Estimates, from a fitted model

ML-estimated transverse sound speed [m/s]
SmSc2.96Zr0.04B2, 3310
Ba4Cd27, 1760
Sc2GaN (P63/mmc), 4240
TiP12Pd2, 3960
ScNiC2, 4518
TbHW2O8, 2386
BaRuS3, 2279
Dy2TaCd3Cu9As8, 2069
Ca4Ge3S9, 2728
Zr5Re7Ir4, 2446
Cu2.9Ag0.1FeS4, 2252
BaCrSe4, 1557
CsPd, 1142
Na3InSe3 (P21/c), 1657
Tl0.6Au0.4InTe2, 1361
LuSi2Pd17, 2186